Estimates for ideal, clean interfaces

| formula | functional | remark | W_sep [J m-2] |
|---|---|---|---|
| orthorhombic Pt₂Ge₃(001)/cubic RbAu(110) interface | ML-r²SCAN+rVV10 | this method failed a lab check: work of separation | 1.09 |
| tetragonal CaHCl(001)/orthorhombic YFeO₃(001) interface | ML-r²SCAN+rVV10 | - | 0.63 |
| orthorhombic Ni₃B(011)/cubic LaRh₂(110) interface | ML-r²SCAN+rVV10 | - | 4.42 |
| P213 PtAl(100) on P63/m Nb3Se4(10-10) | ML-r²SCAN+rVV10 | - | 1.48 |
| La(001) on a HfO₂(001) (tetragonal zirconia type) substrate | ML-r²SCAN+rVV10 | this method failed a lab check: a work of adhesion's change between two substrates | 1.64 |
| Fm-3m Au(111) on P-3m1 La2O3(01-11) | ML-r²SCAN+rVV10 | this method failed a lab check: work of separation | 0.92 |
| trigonal Li₂ZrF₆(10-10)/orthorhombic Sr₂Sn(001) interface | ML-r²SCAN+rVV10 | - | 0.34 |
| orthorhombic ZrGe(010)/hexagonal CdSe(10-10) interface | ML-r²SCAN+rVV10 | this method failed a lab check: work of separation | 1.12 |